Rough figures, taken from calculations and perturbed at random.

Note on Ru (20-21) GB with O_i (site 1) + B_i (site 3) + O_Ru (loose site): segregation energy per defect with approximate r2SCAN (Ansatz, relaxing) is -1.60 eV.
Approximate HSE06 predicts the pairing energy (B_{Si}^-1 + Ge_{Si}^-2 ⇌ (B_{Si}–Ge_{Si})^-3, energy released on pairing) for a complex of a germanium-for-silicon substitution and a boron-for-silicon substitution in beta-silicon nitride (remark: some electrons of B_Si–Ge_Si(-3) may be the host's own) to be about -0.40 eV.
Evaluating the upper bound on the 3D migration barrier for germanium diffusing interstitially in 4H-silicon carbide (P63mc, q = 0) with approximate r²SCAN gives 1.9 eV.
For a complex of a nitrogen-site vacancy and a silicon-for-gallium substitution in wurtzite gallium nitride (P63mc), the approximate HSE06 charge-state transition level (+2/+1) referenced to the VBM is 2.56 eV.
Checked the approximate r²SCAN partition energy E_part (in AlN − in GaN) for P_N at the AlN/GaN(0001) interface (2.85×10¹⁴ per cm²) and got about 1.49 eV.
Method: approximate HSE06; property: E_mig within the (0 0 1) plane; structure: tantalum diffusing interstitially in hexagonal lanthanum oxide (P-3m1, q = +5); value: 1.67 eV.
The table lists the approximate PBE0 charge-state transition level (+2/0) referenced to the VBM for S on O's site in bixbyite In2O3 (Ia-3) as about 1.64 eV.
Approximate r2SCAN+rVV10 with HSE06 band edges conduction band offset (top layer relative to the bottom layer) for monolayer W0.75Mo0.25Se2 stacked on monolayer PtSeS: 0.9 eV.
Question: For S migration by the vacancy mechanism in Y3Al5O12 (Ia-3d, garnet, on O's site, paired with a vacancy of O, charge 0) (remark: At the highest saddle the closed shell isn't the lowest electronic state), what is the E_m along [1 -1 -1] in approximate r²SCAN? Answer: 3.13 eV.
For a system consisting of a complex of substitutional nitrogen and substitutional aluminum in diamond cubic silicon, the approximate r²SCAN E(d = 4.52 Å) − E(nearest pair) for q = 0 (lowest found) is 1.36 eV.
Approximate HSE06 (VASP, unrelaxed, k points: 2) puts the dopant segregation energy referenced to the bulk for the P-for-Si substitution at plane 4, site 4 (4-fold coordinated by Si) in a-Ti0.50Si0.50-on-Si contact sample 14 at about -0.24 eV.
